Estimates for ideal, clean interfaces

According to ML-r2SCAN+rVV10, Tl(0001) on W-ended W2B(001) (CuAl2 structure) (remark: this method has passed no lab check, and failed one on pairs that react) has a work of separation of 2.21 J/m².

At the ML-r2SCAN+rVV10 level, a WN(0001)/hexagonal CdSe(10-10) junction (remark: this method failed a lab check: work of separation) shows a work of separation of 1.98 J/m².

According to ML-r2SCAN+rVV10, Pm-3m TiRe(110) on P-3m1 CaMg2As2(0001) (remark: this method failed a lab check: work of separation) has a work of separation of 1.79 J/m².

According to ML-r2SCAN+rVV10, a SrSi6N8(100)/SrMg2Bi2(10-11) junction has a work of separation of 1.32 J/m².

At the ML-r2SCAN+rVV10 level, a TiAlN2(110) [rock salt (100)]/MgGeAs2(001) junction (remark: this method failed a lab check: work of separation) shows a work of separation of 1.18 J/m².

At the ML-r2SCAN+rVV10 level, quartz-structured SiO2(0001) covered by Al(111) (remark: this method failed a lab check: a work of adhesion's change between two substrates) shows a work of separation of 0.25 J/m².

At the ML-r2SCAN+rVV10 level, a La2GeI2(0001)/GaAs(110) junction shows a work of separation of 0.2 J/m².

At the ML-r2SCAN+rVV10 level, a TiRu(110)/RbTbSe2(10-14) junction (remark: this method failed a lab check: work of separation) shows a work of separation of 1.49 J/m².

According to ML-r2SCAN+rVV10, P-3m1 BaMg2Sb2(0001) on P-421m BaTe3(101) has a work of separation of 0.62 J/m².

At the ML-r2SCAN+rVV10 level, a RuAl(100)/V(100) junction shows a work of separation of 8.51 J/m².

At the ML-r2SCAN+rVV10 level, a SrHg(100)/WS2(0001) junction (remark: this method failed a lab check: work of separation) shows a work of separation of 1.26 J/m².

At the ML-r2SCAN+rVV10 level, F-43m CuCl(100) on I41/a CaZnF4(001) shows a work of separation of 0.54 J/m².

At the ML-r2SCAN+rVV10 level, a Zr3O(0001)/Ca4Sb2O(001) junction (remark: this method failed a lab check: work of separation) shows a work of separation of 1.38 J/m².

According to ML-r2SCAN+rVV10, a Zr5Te6(11-20)/hexagonal YSi2(11-20) junction has a work of separation of 1.41 J/m².

According to ML-r2SCAN+rVV10, an Ir3Si4(100)/PtGe2(010) junction has a work of separation of 3.01 J/m².

According to ML-r2SCAN+rVV10, a GdVO4(100)/Ba2ZnAs2(010) junction has a work of separation of 0.83 J/m².